Estimated by a model fitted to DFT

crystal; theory; remark; work of separation [J/m²]
cubic Al (100)/cubic AuZn (100) junction; surrogate r2SCAN+rVV10; -; 2.46
hexagonal Sm (0001)/hexagonal TaGe2 (0001) junction; surrogate r2SCAN+rVV10; -; 3.01
tetragonal NbP (001)/cubic YNi2 (111) junction; surrogate r2SCAN+rVV10; -; 3.26
orthorhombic CrB4 (100)/hexagonal ZrTe (10-11) junction; surrogate r2SCAN+rVV10; -; 3.69
cubic Ir (111)/hexagonal Ru (0001) junction; surrogate r2SCAN+rVV10; -; 6.3
hexagonal CrSi2 (10-10)/cubic ScPtSb (110) junction; surrogate r2SCAN+rVV10; -; 2.98
I4/mcm Hf2Si(211) on Pm-3m LiTl(110); surrogate r2SCAN+rVV10; -; 1.99
P63/mmc Sm(0001) on P63mc AlN(10-10); surrogate r2SCAN+rVV10; this method failed a lab check: work of separation; 2.4